Surrogate-model predictions

cubic LaPt2(110)/orthorhombic YF3(010) by ML-predicted r2SCAN+rVV10 (remark: this method failed a lab check: work of separation) => work of separation 0.9 J/m²
cubic Pt(111)/rhombohedral Ba3Nb2O8(0001) by ML-predicted r2SCAN+rVV10 (remark: this method failed a lab check: work of separation) => work of separation 0.6 J/m²
Fm-3m Ni(100) on Pbcn CaB2O4(001) by ML-predicted r2SCAN+rVV10 (remark: this method failed a lab check: work of separation) => work of separation 0.9 J/m²
orthorhombic K2PtS2(011)/tetragonal AgGaS2(101) by ML-predicted r2SCAN+rVV10 => work of separation 0.6 J/m²
cubic YRh2(110)/hexagonal CrSb(0001) by ML-predicted r2SCAN+rVV10 => work of separation 3.2 J/m²
Ca(111) on GaN(10−10) (wurtzite structure) by ML-predicted r2SCAN+rVV10 (remark: this method failed its lab check) => work of separation 2 J/m²
Pm-3m VRh3(111) on Pm-3m TiIr3(111) by ML-predicted r2SCAN+rVV10 => work of separation 6 J/m²
cubic ScPtSb(100)/cubic ZrCoBi(100) by ML-predicted r2SCAN+rVV10 => work of separation 2.5 J/m²
cubic YPd3(100)/cubic ZrMo2(100) by ML-predicted r2SCAN+rVV10 => work of separation 4.3 J/m²
cubic Fe3Al(100)/tetragonal Sr2ZnN2(001) by ML-predicted r2SCAN+rVV10 (remark: this method failed a lab check: work of separation) => work of separation 2.3 J/m²
cubic TiRe(110)/hexagonal Tl(10-11) by ML-predicted r2SCAN+rVV10 => work of separation 2.3 J/m²
cubic Nb(110)/orthorhombic CaTiO3(010) by ML-predicted r2SCAN+rVV10 (remark: this method failed a lab check: work of separation) => work of separation 2.5 J/m²
I4/mmm Gd2BiO2(101) on R-3m Sr2NI(0001) by ML-predicted r2SCAN+rVV10 (remark: this method failed a lab check: work of separation) => work of separation 0.8 J/m²
tetragonal NbRu(111)/monoclinic Nb2Se(100) by ML-predicted r2SCAN+rVV10 => work of separation 2.9 J/m²
Pmmn RuB2(001) on Pnma MoGe2(001) by ML-predicted r2SCAN+rVV10 => work of separation 4 J/m²
orthorhombic IrGe(011)/tetragonal MgGeP2(100) by ML-predicted r2SCAN+rVV10 (remark: this method failed a lab check: work of separation) => work of separation 1.9 J/m²
cubic ScSe(100)/orthorhombic V3B4(001) by ML-predicted r2SCAN+rVV10 => work of separation 2.1 J/m²
Fm-3m Cs2TeCl6(111) on R-3 SbI3(0001) by ML-predicted r2SCAN+rVV10 => work of separation 0.2 J/m²
WC-terminated W2C(110)–Ba(110) interface by ML-predicted r2SCAN+rVV10 (remark: this method has passed no lab check, and failed one on pairs that react) => work of separation 2.2 J/m²
cubic ScAl3(111)/rhombohedral Bi2Se3(0001) by ML-predicted r2SCAN+rVV10 (remark: this method failed a lab check: work of separation) => work of separation 0.7 J/m²
tetragonal Gd2BiO2(001)/cubic VRh3(110) by ML-predicted r2SCAN+rVV10 => work of separation 3.2 J/m²
trigonal Ni2In3(10-10)/cubic Nb3Sn(100) by ML-predicted r2SCAN+rVV10 => work of separation 3.5 J/m²
rhombohedral SrSn2As2(0001)/tetragonal AcOCl(001) by ML-predicted r2SCAN+rVV10 (remark: this method failed a lab check: work of separation) => work of separation 0.3 J/m²
MoSi-terminated Mo3Si(001)–Au(001) interface by ML-predicted r2SCAN+rVV10 (remark: this method has passed no lab check, and failed one on pairs that react) => work of separation 2.9 J/m²
rhombohedral BaGeF6(10-10)/tetragonal AgYTe2(001) by ML-predicted r2SCAN+rVV10 => work of separation 0.6 J/m²
cubic Cs2TeBr6(111)/rhombohedral RbHoS2(0001) by ML-predicted r2SCAN+rVV10 => work of separation 0.3 J/m²
cubic SrPd2(100)/tetragonal BaO2(001) by ML-predicted r2SCAN+rVV10 (remark: this method failed a lab check: work of separation) => work of separation 2 J/m²
cubic K2SiF6(111)/orthorhombic LaBO3(011) by ML-predicted r2SCAN+rVV10 => work of separation 0.7 J/m²
W2B(101)–Cu3Au(111) interface by ML-predicted r2SCAN+rVV10 (remark: this method has passed no lab check, and failed one on pairs that react) => work of separation 3.8 J/m²
trigonal PtTe2(0001)/cubic SrMnO3(111) by ML-predicted r2SCAN+rVV10 (remark: this method failed a lab check: work of separation) => work of separation 0.7 J/m²
Pnma YAlO3(001) on Fm-3m Rb2TeCl6(110) by ML-predicted r2SCAN+rVV10 => work of separation 0.4 J/m²
cubic Lu2Ti2O7(100)/cubic SrO(100) by ML-predicted r2SCAN+rVV10 => work of separation 1.4 J/m²